Surrogate-model predictions for real and hypothetical materials (not simulated directly)

ML-DFT-HSE06 run on KPtAtO6 (P312), (21-31) surface, from the bulk band edges finished: ionization potential = 7.18 eV
ML-r2SCAN+rVV10 with HSE06 band edges run on BeCd2Se3 (Cc, no. 9), vacant Be site, in the growth that favours it most (remark: further charges may be stable) finished: formation energy with the Fermi level at midgap = 1.25 eV
ML-DFT-r2SCAN run on NaLiBeF4 (I-4), (001) surface finished: ionization potential = 8.90 eV
ML-DFT-r2SCAN run on Be4Cu3MnSe8 (P-4, no. 81), (100) facet finished: surface energy γ = 0.55 J m⁻²
ML-DFT-r2SCAN run on PtZnSn (F-43m), (331) surface finished: surface energy γ = 1.00 J m⁻²
ML-DFT-HSE06 run on sodium monouranate (I4/mmm, no. 139), vacant O site (remark: further charges may be stable) finished: (0/+1) defect level above the top of the valence band = 2.89 eV
ML-r2SCAN+rVV10 with HSE06 band edges run on bcc V(100)/trigonal MgBr2(0001) interface (remark: this method failed a lab check) finished: Ec − EF at the interface = 0.52 eV
ML-DFT-r2SCAN run on PdZr15O32 (P1) (remark: without LO-TO splitting) finished: ω_max(Γ) = 754 cm^-1
ML-r2SCAN with HSE06 band edges run on GaN(0001) contacted by NbRh (remark: this method failed a lab check) finished: Ec − EF at the interface = 0.85 eV
ML-r2SCAN+rVV10 run on H2KLiS2 (Pm, no. 6) finished: effective mass (holes) = 1.52 m_e
ML-DFT-r2SCAN run on Al4CaPd3 (P4/mmm, no. 123) finished: plasma frequency = 6.10 eV
ML-DFT-r2SCAN run on K2HgTaSe4 (Fddd), (101) surface finished: ionization potential = 4.43 eV
ML-DFT-r2SCAN run on MgO9PbSi3 (R-3, no. 148), neutral vacant O site, O-rich finished: defect formation enthalpy ΔHf = 2.77 eV
ML-r2SCAN+rVV10 run on a-YAlSiOxNy (Y:Al:Si = 73:21:6, O:N = 87:13) (remark: a learned potential made the glass) finished: formation energy = -3.38 eV/atom
ML-DFT-r2SCAN run on CuGe7O40Sr24 (I-4m2, no. 119), (332) facet finished: surface energy γ = 0.99 J m⁻²
ML-DFT-r2SCAN run on a-Zr0.48Bi0.33Ti0.19O1.835 (remark: a learned potential made the glass) finished: total dielectric constant (electronic + ionic) = 25.8
ML-r2SCAN+U run on MnMg(PO4)2 (Pmn21) (remark: without LO-TO splitting) finished: ω_max(Γ) = 1207 cm^-1
ML-r2SCAN+rVV10, from the Fermi surface run on Cr2CsTe4 (R-3m, no. 166) finished: ⟨ωp⟩ = 2.39 eV
ML-r2SCAN+rVV10 run on hexagonal ZnO(10-10)/orthorhombic AgCu2PS4(010) stack (remark: this method failed a lab check) finished: work of separation = 0.73 J m⁻²
ML-r2SCAN+U run on Ag2FeO4Si (Pmn2_1, no. 31) finished: elastic shear modulus = 21.0 GPa
ML-DFT-r2SCAN run on AlLi6PS9Sc4 (P2_1/m, no. 11) finished: directionally averaged lattice thermal conductivity κl at 300 K for a monoisotopic composition (Peierls–Boltzmann equation, r2SCAN) = 3.5 W/m-K
ML-r2SCAN+rVV10 with HSE06 band edges run on ordered CdSe0.25S0.75 (R3m, no. 160), Cl dopant on a S site (remark: further charges may be stable) finished: (−1/0) defect level above the top of the valence band = 2.02 eV
ML-r2SCAN+rVV10 run on EuKS2 (R-3m, no. 166) finished: heat of formation = -1.91 eV/atom
ML-r2SCAN+rVV10 with HSE06 band edges run on Pt3Sn(111) in contact with B2O3(01−11) (trigonal boria type) finished: Ec − EF at the interface = 3.78 eV
ML-r2SCAN+rVV10 run on bilayer WS2 (remark: this method failed a lab check) finished: work of separation = 0.344 J m⁻²
ML-r2SCAN, quasi-harmonic to first order run on praseodymium zirconate (Fd-3m, no. 227) finished: αV/3 at 300 K (r2SCAN) = 10.5 10⁻⁶/K
ML-r2SCAN with HSE06 band edges run on Ag2ZnSiS4 (Pc), Ni on Zn's site (remark: further charges may be stable) finished: (−1/0) defect level above the top of the valence band = 2.04 eV
ML-r2SCAN+rVV10 run on F13Pb2SbSr3 (C2/m, no. 12) finished: bulk elastic modulus = 72 GPa
ML-r2SCAN+rVV10 run on VN(100)–antimonene monolayer interface finished: unrelaxed separation energy per unit area = 0.56 J m⁻²
ML-DFT-r2SCAN run on TmN (Fm-3m) (remark: without LO-TO splitting) finished: ω_max(Γ) = 192 cm^-1
ML-DFT-HSE06 run on B2Ba2MgO6 (R-3m, no. 166), Y dopant on a Ba site (remark: further charges may be stable) finished: (−1/0) defect level above the top of the valence band = 5.42 eV
ML-r2SCAN+rVV10, from the Fermi surface run on AsInPd5 (P4/mmm, no. 123) finished: ⟨ωp⟩ = 3.39 eV